ML estimates (not calculations)

[ML-r2SCAN] c-BN(001) with a TaAl3 overlayer: interface energy E_int = 3.19 J/m²
[an ML model of a learned potential] amorphous Si63Al23Ta14 oxide: density = 2.98 g/cm3
[ML-r2SCAN+rVV10] Zn2Sc4Mg2Te5Se5 (Pnma, No. 62): elastic shear modulus = 25.3 GPa
[ML-r2SCAN] RbLa2NbO6 (C2/m), (010) surface: surface energy per unit area = 0.73 J/m²
[ML-r2SCAN+rVV10] SnCa2GeS4 (Cm, No. 8): mean κ_lat at room temperature with no phonon–isotope scattering (r2SCAN phonon BTE) = 1.98 W/mK
[ML-r2SCAN+U] NiSbP2O8 (P2_1/m, No. 11): effective mass of electrons = 2.50 m₀
[ML-PBEsol+SOC] HfAs3 (P2_1/m, No. 11): electron-phonon resistivity at 300 K = 52 micro-ohm cm
[ML-r2SCAN] Y on AlGaAs2(110): interface energy E_int = -2.97 J/m²